Estimates from a network trained on simulations

[ML-HSE06 + SOC] In0.6875Ga0.3125As/GaAs0.0625Sb0.9375 on In0.47Al0.53As(110) (remark: this method failed a lab check): hole barrier from the first layer into the second = -0.8 eV
[ML-HSE06 + SOC] In0.25Ga0.75As0.3125Sb0.6875/In0.125Al0.875As0.125Sb0.875 heterojunction on In0.875Al0.125As(001) (remark: this method failed a lab check): hole barrier from the first layer into the second = 0.3 eV
[ML-HSE06 + SOC] Cd0.8125Zn0.1875Se/In0.625Al0.125Ga0.25As heterojunction on GaSb(001) (remark: this method failed a lab check): hole barrier from the first layer into the second = -0.8 eV
[ML-HSE06 + SOC] Mg0.25Zn0.75O/In0.125Ga0.875N on AlN(0001) (remark: this method failed a lab check): hole barrier from the first layer into the second = -0.3 eV
[ML-HSE06 + SOC] Si0.8125Ge0.1875/Si0.03125Ge0.96875 on Si0.71875Ge0.28125(001) (remark: this method failed a lab check): hole barrier from the first layer into the second = -0.8 eV
[ML-HSE06 + SOC] In0.1875Al0.0625Ga0.75As/In0.0625Al0.1875Ga0.75As0.375P0.625 heterojunction on GaAs(110) (remark: this method failed a lab check): hole barrier from the first layer into the second = 0.4 eV
[ML-HSE06 + SOC] In0.75Al0.25As0.875Sb0.125/InAs0.9375Sb0.0625 on InAs(110) (remark: this method failed a lab check): hole barrier from the first layer into the second = 0.0 eV
[ML-HSE06 + SOC] InP/In0.75Al0.25As0.9375Sb0.0625 heterojunction on GaSb(001) (remark: this method failed a lab check): hole barrier from the first layer into the second = -0.2 eV
[ML-HSE06 + SOC] AlAs0.375Sb0.625/Hg0.5Cd0.375Mg0.125S0.5625Te0.4375 on GaSb(110) (remark: this method failed a lab check): hole barrier from the first layer into the second = 0.5 eV
[ML-HSE06 + SOC] In0.0625Al0.25Ga0.6875N/Ga0.25Al0.75N heterojunction on GaN(0001) (remark: this method failed a lab check): hole barrier from the first layer into the second = 0.3 eV
[ML-HSE06 + SOC] Ge0.40625Si0.59375/Ge0.6875Si0.3125 heterojunction on Ge0.9Sn0.1(001) (remark: this method failed a lab check): hole barrier from the first layer into the second = -0.1 eV
[ML-HSE06 + SOC] InAs0.375P0.625/AlSb on InP(001) (remark: this method failed a lab check): hole barrier from the first layer into the second = -0.7 eV
[ML-HSE06 + SOC] Ga0.6875In0.3125Sb/In0.625Al0.375As0.5Sb0.5 heterojunction on InAs(110) (remark: this method failed a lab check): hole barrier from the first layer into the second = 0.5 eV
[ML-HSE06 + SOC] In0.1875Al0.4375Ga0.375As0.375Sb0.625/Al0.875In0.125As heterojunction on InP(110) (remark: this method failed a lab check): hole barrier from the first layer into the second = 0.8 eV
[ML-HSE06 + SOC] GaSb0.25As0.75/Al0.625In0.375P heterojunction on GaAs0.375P0.625(001) (remark: this method failed a lab check): hole barrier from the first layer into the second = 1.3 eV
[ML-HSE06 + SOC] GaAs/ZnTe0.125Se0.875 heterojunction on GaAs(001) (remark: this method failed a lab check): hole barrier from the first layer into the second = 0.6 eV
[ML-HSE06 + SOC] Ga0.875Al0.125Sb/In0.3125Al0.375Ga0.3125As0.3125Sb0.6875 heterojunction on GaSb(001) (remark: this method failed a lab check): hole barrier from the first layer into the second = 0.2 eV
[ML-HSE06 + SOC] Hg0.25Mg0.75S0.75Te0.25/Hg0.125Zn0.5625Cd0.1875Mg0.125Se heterojunction on InP(110) (remark: this method failed a lab check): hole barrier from the first layer into the second = -0.1 eV
[ML-HSE06 + SOC] GaAs0.5625Sb0.4375/Cd0.125Mg0.875S on GaAs(110) (remark: this method failed a lab check): hole barrier from the first layer into the second = 2.5 eV
[ML-HSE06 + SOC] In0.75Ga0.25As0.4375P0.5625/In0.5Al0.5As0.875Sb0.125 heterojunction on GaAs0.625Sb0.375(110) (remark: this method failed a lab check): hole barrier from the first layer into the second = -0.2 eV
[ML-HSE06 + SOC] AlP/In0.125Al0.1875Ga0.6875As heterojunction on AlAs0.3125Sb0.6875(001) (remark: this method failed a lab check): hole barrier from the first layer into the second = -0.6 eV
[ML-HSE06 + SOC] AlAs/GaP heterojunction on AlAs0.5P0.5(001) (remark: this method failed a lab check): hole barrier from the first layer into the second = -0.1 eV
[ML-HSE06 + SOC] Si0.375Ge0.625/Si0.15625Ge0.84375 on Ge(110) (remark: this method failed a lab check): hole barrier from the first layer into the second = -0.1 eV
[ML-HSE06 + SOC] In0.25Ga0.75As0.75Sb0.25/InP on GaAs(001) (remark: this method failed a lab check): hole barrier from the first layer into the second = 0.8 eV
[ML-HSE06 + SOC] Al0.125Ga0.875As0.375P0.625/GaP on Al0.375Ga0.625P(001) (remark: this method failed a lab check): hole barrier from the first layer into the second = 0.2 eV
[ML-HSE06 + SOC] In0.9375Ga0.0625As0.9375Sb0.0625/In0.1875Al0.625Ga0.1875As0.1875Sb0.8125 on GaAs(001) (remark: this method failed a lab check): hole barrier from the first layer into the second = -0.4 eV
[ML-HSE06 + SOC] AlSb/In0.3125Al0.1875Ga0.5N heterojunction on GaN(0001) (remark: this method failed a lab check): hole barrier from the first layer into the second = 1.4 eV
[ML-HSE06 + SOC] Zn0.875Cd0.125O/GaN heterojunction on GaN(0001) (remark: this method failed a lab check): hole barrier from the first layer into the second = 0.2 eV
[ML-HSE06 + SOC] In0.1875Al0.0625Ga0.75As/Al0.5In0.5As heterojunction on InP(001) (remark: this method failed a lab check): hole barrier from the first layer into the second = 0.4 eV
[ML-HSE06 + SOC] Cd0.625Zn0.375Se/In0.4375Al0.3125Ga0.25As heterojunction on In0.375Ga0.625As(001) (remark: this method failed a lab check): hole barrier from the first layer into the second = -0.6 eV
[ML-HSE06 + SOC] AlP0.5625Sb0.4375/In0.25Al0.1875Ga0.5625As0.875Sb0.125 on GaAs(001) (remark: this method failed a lab check): hole barrier from the first layer into the second = -0.2 eV
[ML-HSE06 + SOC] CdS0.8125Se0.1875/Zn0.625Cd0.375S0.125Se0.875 on InAs(110) (remark: this method failed a lab check): hole barrier from the first layer into the second = -0.4 eV